Calculated results with some random noise added

formula & space group & case & theory & transition level above valence band (+1/0) [eV] \\
\hline
4H-SiC & P63mc & B on Si's site next to O on C's site & approximate HSE06 & 2.33 \\